Properties predicted by machine learning for known or invented materials (not first-principles results).

Task: estimate the ML-r²SCAN shifted to the HSE06 gap result for Y4N2O2Se (C2/m).
Answer: theoretical maximum power conversion efficiency of a 0.5 μm thick solar cell from direct absorption 3.3 %

Q: What does ML-r²SCAN shifted to the HSE06 gap give for Ba4Sb2O9 (No. 14)?
A: The theoretical maximum power conversion efficiency of a 0.5 μm thick solar cell from direct absorption is 0.0 %.

Task: estimate the ML-r²SCAN shifted to the HSE06 gap+SOC result for LaZn3Bi3 intermetallic (No. 148).
Answer: theoretical maximum power conversion efficiency of a 0.5 μm thick solar cell from direct absorption 3.7 %

Task: estimate the ML-r²SCAN shifted to the HSE06 gap result for K9PO5F4 (No. 72).
Answer: theoretical maximum power conversion efficiency of a 0.5 μm thick solar cell from direct absorption 0.1 %

Task: estimate the ML-r²SCAN+rVV10 shifted to the HSE06 gap result for C14H12Hf2O4As (R-3m).
Answer: theoretical maximum power conversion efficiency of a 0.5 μm thick solar cell from direct absorption 0.4 %

Task: estimate the ML-r²SCAN shifted to the HSE06 gap result for magnesium cadmium plutonium oxide (MgCd2PuO6) (No. 146).
Answer: theoretical maximum power conversion efficiency of a 0.5 μm thick solar cell from direct absorption 5.8 %

Q: What does ML-r²SCAN+rVV10 shifted to the HSE06 gap give for CuI2 (copper diiodide) (No. 12)?
A: The theoretical maximum power conversion efficiency of a 0.5 μm thick solar cell from direct absorption is 27.9 %.

Q: What does ML-r²SCAN+rVV10 shifted to the HSE06 gap give for francium rubidium gold arsenide (FrRb2Au3As2) (No. 166)?
A: The theoretical maximum power conversion efficiency of a 0.5 μm thick solar cell from direct absorption is 23.4 %.

Q: What does ML-r²SCAN shifted to the HSE06 gap give for strontium zinc hafnium oxide (Sr3ZnHf4O12) (No. 6)?
A: The theoretical maximum power conversion efficiency of a 0.5 μm thick solar cell from direct absorption is 0.0 %.

Task: estimate the ML-r²SCAN+U+rVV10 shifted to the HSE06 gap result for sodium thallium plutonium iodide (NaTl2PuI6) (No. 146).
Answer: theoretical maximum power conversion efficiency of a 0.5 μm thick solar cell from direct absorption 1.4 %

Q: What does ML-r²SCAN shifted to the HSE06 gap give for barium platinum sulfide (Ba4PtS6) (No. 167)?
A: The theoretical maximum power conversion efficiency of a 0.5 μm thick solar cell from direct absorption is 9.3 %.

Q: What does ML-r²SCAN shifted to the HSE06 gap give for BaV2SiO8 (No. 8)?
A: The theoretical maximum power conversion efficiency of a 0.5 μm thick solar cell from direct absorption is 0.0 %.